Machine-learning estimates, not calculations

## film of LaZn (100) on Sc2C (0001)
ML-r²SCAN+rVV10 results
work of separation (WoS): 2.4 J/m^2